Estimated by a model fitted to DFT

tungstenite (tungsten disulphide) in P63/mmc, Mo replacing W adjacent to Re replacing W; estimated HSE06; association energy (Mo(W)^{×} + Re(W)′ -> (Mo(W)–Re(W))′, positive = bound) -0.15 eV
C in Fd-3m, vacancy of C next to interstitial vanadium (V, which isn't a vacancy); surrogate HSE06; association energy (V(C)′ + vanadium(i)^{•} -> (V(C)–vanadium(i))^{×}, positive = bound) 7.56 eV
m-zirconium oxide, Ba replacing Zr adjacent to Be in an interstitial position; ML-HSE06; association energy (Ba(Zr)^{×} + Be(i)^{••} -> (Ba(Zr)–Be(i))^{••}, positive = bound) 0.4 eV
bromellite (beryllia), vacancy on the O sublattice adjacent to Cr in an interstitial position; ML-HSE06; association energy (V(O)^{×} + Cr(i)^{×} -> (V(O)–Cr(i))^{×}, positive = bound) 2.52 eV
β-trisilicon tetranitride, Be replacing Si adjacent to a vacancy on the Si sublattice; ML-predicted HSE06; association energy (Be(Si)′′ + V(Si)′′ -> (Be(Si)–V(Si))′′′′, positive = bound) -1.3 eV
gallium(III) arsenide, Cd replacing Ga adjacent to P replacing Ga; surrogate HSE06; association energy (Fermi energy at mid-gap, positive = bound) 0.68 eV
HfSiO4 in I41/amd, K on Si's site next to Ni on Si's site; ML-predicted HSE06; association energy (K(Si)′′′ + Ni(Si)′′ -> (K(Si)–Ni(Si))′′′′′, positive = bound) -1.25 eV
monoclinic hafnium zirconate in Pc, B replacing Hf adjacent to La replacing Zr, an ordered alloy; ML-HSE06; association energy (Fermi energy at the conduction band edge, positive = bound) 0.11 eV
elemental silicon, N in an interstitial position adjacent to Ni in an interstitial position; ML-predicted HSE06; association energy (N(i)′ + Ni(i)^{×} -> (N(i)–Ni(i))′, positive = bound) 0.86 eV
zinc(II) oxide, P replacing Zn adjacent to Li in an interstitial position; ML-predicted HSE06; association energy (P(Zn)^{•} + Li(i)^{•} -> (P(Zn)–Li(i))^{••}, positive = bound) -0.33 eV
rutile titania, As replacing Ti adjacent to Mo replacing Ti; estimated HSE06; association energy (neutral defects, positive = bound) 0.36 eV
gallium(III) nitride, Cu replacing Ga adjacent to F in an interstitial position; surrogate HSE06; association energy (Cu(Ga)^{×} + F(i)^{•} -> (Cu(Ga)–F(i))^{•}, positive = bound) 0.76 eV
diamond-cubic Ge in Fd-3m, Ag on Ge's site next to Zn on Ge's site; ML-HSE06; association energy (Ag(Ge)^{×} + Zn(Ge)′′ + h⁺ -> (Ag(Ge)–Zn(Ge))′, positive = bound) 0.91 eV
ferroelectric orthorhombic hafnium dioxide, Y replacing Hf adjacent to a vacancy on the Hf sublattice; surrogate HSE06; association energy (Fermi level at the host's own trapped hole's level, positive = bound) 0.74 eV
aluminium nitride, Si replacing Al adjacent to W replacing Al; ML-estimated HSE06; association energy (Fermi energy at mid-gap, positive = bound) -0.42 eV
c-boron nitride, Be replacing B adjacent to Mn in an interstitial position; ML-estimated HSE06; association energy (Be(B)′ + Mn(i)^{×} -> (Be(B)–Mn(i))′, positive = bound) 0.52 eV
4H-SiC in P63mc, C on Si's site next to Pt on C's site; estimated HSE06; association energy (C(Si)^{×} + Pt(C)^{×} -> (C(Si)–Pt(C))^{×}, positive = bound) 2.31 eV
α-aluminium oxide in R-3c, La replacing Al adjacent to C in an interstitial position; surrogate HSE06; association energy (La(Al)^{×} + C(i)^{••} -> (La(Al)–C(i))^{••}, positive = bound) 0.73 eV
alpha-calcium difluoride, Mg replacing Ca adjacent to Cr in an interstitial position; surrogate HSE06; association energy (Mg(Ca)^{×} + Cr(i)^{×} -> (Mg(Ca)–Cr(i))^{×}, positive = bound) 0.49 eV
low quartz (silicon dioxide), As replacing Si adjacent to Hf replacing Si; ML-predicted HSE06; association energy (Fermi energy at the valence band edge, positive = bound) 0.26 eV
indium(III) phosphide, Ca replacing In adjacent to Y replacing In; estimated HSE06; association energy (Ca(In)′ + Y(In)^{×} -> (Ca(In)–Y(In))′, positive = bound) -0.04 eV
bixbyite indium sesquioxide, Lu replacing In adjacent to Li in an interstitial position; ML-estimated HSE06; association energy (neutral defects, positive = bound) 0 eV
β-gallia, vacancy on the O sublattice adjacent to a Ga self-interstitial; estimated HSE06; association energy (V(O)^{••} + Ga(i)^{•••} -> (V(O)–Ga(i))^{•••••}, positive = bound) -1.46 eV
zinc(II) selenide, Mo replacing Zn adjacent to Sn replacing Zn; estimated HSE06; association energy (Fermi energy at mid-gap, positive = bound) 0.1 eV
rutile germanium oxide, Si replacing Ge adjacent to Fe in an interstitial position; ML-estimated HSE06; association energy (Si(Ge)^{×} + Fe(i)^{••} -> (Si(Ge)–Fe(i))^{••}, positive = bound) 0.26 eV
zircon (ZrSiO4), Hf replacing Zr adjacent to a Zr antisite on the Si site; ML-HSE06; association energy (neutral defects, positive = bound) 0.1 eV